tetragonal BeLiP (space group No. 129), vanadium-for-lithium substitution / ML-r2SCAN with HSE06 band edges (remark: further charges may be stable) / transition level above valence band (+1/0): 1.15 eV
Fe (100) [Im-3m]/NaTlO₂ (10-14) [R-3m] / ML-r2SCAN+rVV10 with HSE06 band edges (remark: this method failed a lab check) / electron barrier: -0.55 eV
amorphous Fe₇₆B₁₅Ge₉ / ML-DFT (r2SCAN) (remark: a learned potential made the glass) / density: 7.47 g/cm³
amorphous SiO₂-Al₂O₃-Y₂O₃ (molar ratio 85.1:9.2:5.7) / ML-DFT (r2SCAN) (remark: a learned potential made the glass) / formation energy: -3.02 eV/atom
amorphous Ti57Ge43 oxynitride with 50% N / ML-r2SCAN+rVV10 (remark: a learned potential made the glass) / Young's modulus: 129 GPa
orthorhombic AsOClF₂ (space group No. 62) / ML-GW (G₀W₀@r2SCAN) / predicted band gap: 7.55 eV
tetragonal BeSr₂Si₂O₇ (space group No. 113), (201) face / ML-DFT (r2SCAN) / ionization energy: 5.92 eV
Mo₃Ge (111) [Pm-3n]/Li₂CeN₂ (0001) [P-3m1] / ML-r2SCAN+rVV10 with HSE06 band edges (remark: this method failed a lab check) / electron barrier: 0.72 eV
Rh2SiSe5 (space group P2/m) / ML-r2SCAN+rVV10 / shear modulus: 27.0 GPa
In₂O₃ (110) [Ia-3]/Ba₂PdF₆ (111) [Cmce] junction, fit 2 / ML-r2SCAN+rVV10 with HSE06 band edges / valence offset (film less substrate): 0.09 eV
SrCO₃ (001) [Pnma]/TiO₂ (101) [P4₂/mnm] junction / ML-r2SCAN+rVV10 with HSE06 band edges / valence offset (film less substrate): -0.66 eV
Ca in Ru at 400 K / ML-DFT (r2SCAN) / free energy of segregation to grain boundaries: -1.20 eV